ML estimates for real and hypothetical materials (not calculations):

Y4Ti4Cu7Si8Ni (P3) / ML-r2SCAN meta-GGA / absorption of a small sphere in water (700 to 1350 nm) 4.93 μm²/μm³
LiCaMg<sub>2</sub>CuSb<sub>14</sub> (P1, triclinic) / ML-r2SCAN+rVV10 / absorption of a small sphere in water (700 to 1350 nm) 3.74 μm²/μm³